Compound, Space group, Case, Method, Remark, Result
Ga3 Pt4 V1, I4/mmm, -, ML-r²SCAN, -, K0 197 GPa
Ga1 Mg1, I4/mmm, -, ML-r²SCAN, -, shear modulus 26.2 GPa
As2 Cd1 Ge1 Na1, P-1, T/K = 300, ML-r²SCAN, -, lattice thermal conductivity κl in the absence of isotopic disorder 1.19 W/m·K
HfN/4H-SiC(0001), -, -, ML-r²SCAN with HSE06 band edges, this method failed a lab check, φBn 1.44 eV
Ba3 Ge1 Mg1 O13 Ru3, C2/m, -, ML-r²SCAN, -, average electron effective mass 7.0 m0
Li2BON, Pmmn, -, ML-r²SCAN+U, -, formation enthalpy -1.74 eV atom⁻¹
Ti5C4N, Immm, "C and N on each other's sites, charge: 0", ML-r²SCAN, -, total energy change on exchanging the positions of two nearby atoms -0.05 eV
Sc impurity in Cu at T = 550 K, -, -, ML-r²SCAN, -, free energy of grain boundary segregation -0.83 eV